According to ML-r2SCAN+rVV10, P2/c InTaO4(010) on P4/mmm MnIr(110) (remark: this method failed a lab check) has a work of separation W_sep of 2.22 J m-2. According to ML-r2SCAN+rVV10, the F-43m GaN(100)/Pa-3 MgSe2(110) interface (remark: this method failed a lab check) has a work of separation W_sep of 2.42 J m-2. At the ML-r2SCAN+rVV10 level, the P4/nmm LaCuOS(001)/C2/c YNbO4(010) interface (remark: this method failed a lab check) shows a work of separation W_sep of 0.86 J m-2. According to ML-r2SCAN+rVV10, the P4_12_12 TeO2(101)/Pnma BaCeO3(010) interface (remark: this method failed a lab check) has a work of separation W_sep of 1.13 J m-2. At the ML-r2SCAN+rVV10 level, the Fm-3m Pd(111)/P6_3/mcm Nb5N6(10-10) interface (remark: this method failed a lab check) shows a work of separation W_sep of 3.81 J m-2. According to ML-r2SCAN+rVV10, the P4_2/m La2Pd2O5(110)/P6_3/mmc C(0001) interface (remark: this method failed a lab check) has a work of separation W_sep of 0.55 J m-2. According to ML-r2SCAN+rVV10, P4/mmm TiAl(110) on Cm B4C(010) (remark: this method failed a lab check) has a work of separation W_sep of 3.79 J m-2. According to ML-r2SCAN+rVV10, Fm-3m LiBr(100) on P21/m Bi2In4S9(100) (remark: this method failed a lab check) has a work of separation W_sep of 0.20 J m-2. According to ML-r2SCAN+rVV10, the P4/mmm MnIr(110)/I4/mmm MoSi2(101) interface, fit 3 (remark: this method failed a lab check) has a work of separation W_sep of 4.30 J m-2. At the ML-r2SCAN+rVV10 level, the Pm-3m HoHg(110)/R-3 ZnTiO3(10-14) interface (remark: this method failed a lab check) shows a work of separation W_sep of 2.31 J m-2. At the ML-r2SCAN+rVV10 level, F-43m GaP(110) on F-43m TiNiSn(110) (remark: this method failed a lab check) shows a work of separation W_sep of 2.22 J m-2. According to ML-r2SCAN+rVV10, F-43m GaN(110) on P-3m1 SrMg2Bi2(0001), fit 2 (remark: this method failed a lab check) has a work of separation W_sep of 1.28 J m-2. According to ML-r2SCAN+rVV10, P4/nmm CaHBr(001) on Pna21 CdP2(100) (remark: this method failed a lab check) has a work of separation W_sep of 0.28 J m-2. At the ML-r2SCAN+rVV10 level, the P-3m1 Ag2F(10-10)/P6_3mc MgTe(11-20) interface (remark: this method failed a lab check) shows a work of separation W_sep of 1.39 J m-2. According to ML-r2SCAN+rVV10, the Fm-3m La(110)/I4/mmm Ca4As2O(001) interface (remark: this method failed a lab check) has a work of separation W_sep of 0.97 J m-2. At the ML-r2SCAN+rVV10 level, R-3m MgAl2Se4(0001) on P-43n Ag3PO4(110) (remark: this method failed a lab check) shows a work of separation W_sep of 0.48 J m-2.